Rough figures, taken from calculations and perturbed at random

| Crystal | Symmetry | System | Theory | E(2+/1+) - E_VBM [eV] |
|---|---|---|---|---|
| monoclinic hafnium oxide | P21/c, No. 14 | N substitutional on O adjacent to a Sc substitutional on Hf | approximate HSE | 1.45 |